# Machine-learning estimates for real and hypothetical materials (not simulated directly)

- Rh3Hf on top of a-Al2O3: ML-DFT (r2SCAN) (remark: a learned potential made the glass) W_sep (unrelaxed) 2.0 J m-2
- (10-2) NdP2 surface (P21/c): ML-DFT (r2SCAN) surface energy per unit area 0.9 J m-2
- In5I6 (C2/m), (10-1) surface: ML-RPBE ΔE_N (RPBE) 1.9 eV
- RbNiInCl6 (P312): ML-r²SCAN+U+rVV10 effective mass of holes 9 m_e